Nb3Ir2Pt in P4/mmm by ML-r²SCAN => heat of formation -0.63 eV per atom
BaMgTe2 in I-42d by ML-r²SCAN+rVV10 => heat of formation -1.48 eV per atom
Mg4Bi2S3 in P2221 by ML-r²SCAN+rVV10 => heat of formation -1.09 eV per atom
C11H10ClNO2S in P-1 by ML-r²SCAN+rVV10 => heat of formation -0.15 eV per atom
LiTh3Ga5Sb4 in P1 by ML-HSE06+D3 => heat of formation -0.65 eV per atom
Al12Tc3SnGe3 in Pmmm by ML-r²SCAN => heat of formation -0.23 eV per atom
Ba6ZrCu in P-31c by ML-r²SCAN => heat of formation 0.10 eV per atom
Y3Zn7Pd2Au2 in P2 by ML-r²SCAN => heat of formation -0.59 eV per atom
Ca3C24F2 in P6/mmm by ML-r²SCAN+rVV10 => heat of formation -0.43 eV per atom
PtThSe2 in P3m1 by ML-r²SCAN => heat of formation -1.37 eV per atom
Ca6Ga2N in Fm-3m by ML-r²SCAN => heat of formation -0.56 eV per atom
Fe31Ag in Fm-3m by ML-r²SCAN => heat of formation 0.05 eV per atom